# Surrogate-model predictions for materials that may not exist (not first-principles results)

Compound & Space group & Theory & Static dielectric constant \\
\hline
SrNiV4O12 & P-1 & ML-r2SCAN+U, with HSE06's ε∞ & 10.6 \\